Q: What does ML-r2SCAN meta-GGA give for C1 Ca1 Ge1 Zn1 Zr1 (space group Pnma, #62)?
A: The shear elastic modulus is 58 GPa.